4H-SiC channel with an amorphous SnO1.71N0.19 dielectric by ML-r2SCAN with hybrid band edges (remark: a learned potential made the glass; this method failed a lab check) → E_c(Sn1O1.71N0.19) - E_c(4H-SiC) -1.85 eV